# Output of a DFT surrogate for real and hypothetical materials

Calculations on Co3NiGe6Te6 (R-3, #148) with ML-DFT (r2SCAN) yield a K/μ of 1.43.
With ML-DFT (r2SCAN), we obtain for CuTh2B10 (Pbam, #55) a K/μ of 1.32.
With ML-DFT (r2SCAN), we obtain for Tm2Mo2PdS7 (Cm) a K/μ of 2.20.
With ML-DFT (r2SCAN), we obtain for LaY3As4 (Cmmm, #65) a K/μ of 1.47.